LaCuS$_2$ (space group P2$_1$/c, no. 14), point defect $\mathrm{Co_{Cu}}$ by ML-r2SCAN with HSE06 band edges (remark: further charges may be stable) -> charge-state transition level (0/-1) referenced to the VBM 2.0 eV
AsOBr (space group P2$_1$/m, no. 11), point defect $\mathrm{C_{O}}$ by ML-hybrid DFT (HSE06) (remark: further charges may be stable) -> charge-state transition level (0/-1) referenced to the VBM 1.9 eV
C18H32MgN6Co8 (space group C2), Co vacancy by ML-hybrid DFT (HSE06) (remark: further charges may be stable) -> charge-state transition level (0/-1) referenced to the VBM 1.8 eV
Ba$_2$PtAs$_4$S$_{10}$ (space group Fddd, no. 70), point defect $\mathrm{Ni_{Pt}}$ by ML-hybrid DFT (HSE06) (remark: further charges may be stable) -> charge-state transition level (0/-1) referenced to the VBM 0.9 eV
Mg2InPN4 (space group Pmn21), Zn on In's site by ML-hybrid DFT (HSE06) (remark: further charges may be stable) -> charge-state transition level (0/-1) referenced to the VBM 0.5 eV
Ni$_3$WO$_6$ (space group R$\bar{3}$, no. 148), point defect $\mathrm{Sc_{W}}$ by ML-hybrid DFT (HSE06) (remark: further charges may be stable) -> charge-state transition level (0/-1) referenced to the VBM 0.9 eV
Bi$_3$SbO$_7$ (space group P$\bar{1}$, no. 2), point defect $\mathrm{Cr_{Sb}}$ by ML-r2SCAN with HSE06 band edges (remark: further charges may be stable) -> charge-state transition level (0/-1) referenced to the VBM 1.3 eV
Ba2MgBi2 (space group Cmc21), C on Bi's site by ML-r2SCAN+rVV10 with HSE06 band edges (remark: further charges may be stable) -> charge-state transition level (0/-1) referenced to the VBM 0.4 eV
LiSc$_3$In$_2$As$_2$S$_5$ (space group I$\bar{4}$m2, no. 119), point defect $\mathrm{V_{Li}}$ by ML-r2SCAN+rVV10 with HSE06 band edges (remark: further charges may be stable) -> charge-state transition level (0/-1) referenced to the VBM 0.0 eV
Sn7GeO16 (space group Immm), Al on Ge's site by ML-DD-RSH-CAM (remark: further charges may be stable) -> charge-state transition level (0/-1) referenced to the VBM 1.8 eV
NaNO (space group P21/c), C on O's site by ML-r2SCAN with HSE06 band edges (remark: further charges may be stable) -> charge-state transition level (0/-1) referenced to the VBM 3.9 eV
chalcopyrite BeGeAs$_2$, point defect $\mathrm{C_{As}}$ by ML-r2SCAN with HSE06 band edges (remark: further charges may be stable) -> charge-state transition level (0/-1) referenced to the VBM 0.0 eV
Ca$_3$HfGe$_2$O$_9$ (space group P2$_1$/c, no. 14), point defect $\mathrm{N_{O}}$ by ML-r2SCAN with HSE06 band edges (remark: further charges may be stable) -> charge-state transition level (0/-1) referenced to the VBM 2.2 eV
CH$_{10}$AlFN$_2$O$_6$P$_2$ (space group Cmcm, no. 63), point defect $\mathrm{S_{F}}$ by ML-hybrid DFT (HSE06) (remark: further charges may be stable) -> charge-state transition level (0/-1) referenced to the VBM 3.7 eV
CuZn2GaS4 (space group I-42m), C on S's site by ML-hybrid DFT (HSE06) (remark: further charges may be stable) -> charge-state transition level (0/-1) referenced to the VBM 0.9 eV
vanadium pentoxide (space group Pnma, no. 62), point defect $\mathrm{Co_{V}}$ by ML-DD-RSH-CAM (remark: further charges may be stable) -> charge-state transition level (0/-1) referenced to the VBM 2.5 eV